Predictions of a model fitted to DFT for materials that may not exist:

ML-r²SCAN+rVV10 with HSE06 band edges gives single-layer Bi2Te3 in contact with Tl (10-10) (remark: this method failed a lab check) a Φ_Bn of -0.81 eV.

ML-r²SCAN+rVV10 gives amorphous Zn70Se15Ge10Si5 oxide (remark: a learned potential made the glass) an elastic modulus (E) of 78 GPa.

ML-r2SCAN gives gadolinium thiophosphate (I41/acd) (temperature: 300 K) a κ_lat without phonon-isotope scattering of 1.66 W/mK.

ML-r²SCAN+rVV10 predicts that amorphous Si50Y50 oxide (remark: a learned potential made the glass) has an energy of formation from the elements of -3.44 eV/atom.

ML-r2SCAN predicts that the interface between LaZn4 and Cd2SeTe (110) has an interface energy per unit area of -0.46 J/m2.

ML-r²SCAN+rVV10 with HSE06 band edges predicts that FeSe2 (010) [Pnnm]/C (111) [Fd-3m] has a barrier height for holes going from FeSe2 to C of 0.76 eV.

ML-r²SCAN+U gives Mn11HO6F15 (P42/m) (remark: without LO-TO splitting) a highest-frequency Γ mode without LO–TO splitting of 1546 cm^-1.

ML-r²SCAN, quasi-harmonic to first order gives scandium disilicide (P6/mmm) a r²SCAN orientation-averaged coefficient of linear thermal expansion at room temperature of 17.4 ppm/K.